Na2GaNb2N5 in P3m1 / ML-r²SCAN / high-frequency dielectric constant ε$_{∞}$: 8.3
bilayer 1T′-ZrCl$_{2}$ / ML-r²SCAN+rVV10 (remark: this method failed a lab check) / interfacial work of separation: 0.251 J m⁻²
Ni(111)/TiO2-terminated BaTiO$_{3}$(001) (cubic perovskite type) interface / ML-r²SCAN+rVV10 with HSE06 band edges / n-SBH: 0.14 eV
Gd3CuGeS7 in P63 / ML-r²SCAN+rVV10 (remark: without LO-TO splitting) / highest phonon wavenumber at q = 0 (without LO–TO splitting): 427 cm⁻¹
Th$_{5}$TeSb$_{2}$ in I4/mcm / ML-r²SCAN / shear modulus G: 36.2 GPa
a-CdHfO$_{3}$/GaN gate stack / ML-r²SCAN with hybrid band edges (remark: a learned potential made the glass; this method failed a lab check) / conduction-band offset (CdHfO$_{3}$ minus GaN): -0.11 eV
Li$_{4}$PbSc$_{3}$ (010) in Pmma / ML-r²SCAN+rVV10 / WF: 3.18 eV
2L-AsAgSe / ML-r²SCAN+rVV10 (remark: this method failed a lab check) / interfacial work of separation: 0.363 J m⁻²
H-terminated diamond(111) with a HfW$_{2}$ overlayer / ML-r²SCAN with HSE06 band edges (remark: this method failed a lab check) / n-SBH: 4.41 eV
Rb$_{4}$GeSe$_{4}$ in Pnma / ML-r²SCAN / high-frequency dielectric constant ε$_{∞}$: 3.65
β-(Al$_{x}$Ga$_{1-x}$)$_{2}$O$_{3}$ (x = 0.75)/β-Al$_{0.25}$In$_{0.25}$Ga$_{1.5}$O$_{3}$ heterojunction on a (010) β-Al$_{0.75}$Ga$_{1.25}$O$_{3}$ substrate / an ML model of a dielectric-dependent hybrid with spin–orbit coupling (remark: this method failed a lab check) / conduction-band offset (β-Al$_{0.25}$In$_{0.25}$Ga$_{1.5}$O$_{3}$ minus β-Al$_{1.5}$Ga$_{0.5}$O$_{3}$): -1.59 eV
SbAs$_{3}$Se$_{6}$ (10$\bar{2}$) in P2$_{1}$/m / ML-r²SCAN+rVV10 / ionization energy: 5.09 eV
Ba$_{7}$La$_{4}$Ag$_{4}$Sb$_{10}$ in Immm / ML-r²SCAN+rVV10 / shear modulus G: 25.4 GPa
YTi$_{2}$Mn$_{3}$Cr$_{9}$Os$_{12}$ in R3m / ML-r²SCAN / bulk modulus B$_{0}$: 228 GPa
CsHgAlTe$_{3}$ in C2/c / ML-r²SCAN / effective mass of a hole (m*$_{h}$): 0.82 m0
PbICl (001) in P4/nmm / ML-r²SCAN+rVV10 / ionization energy: 6.93 eV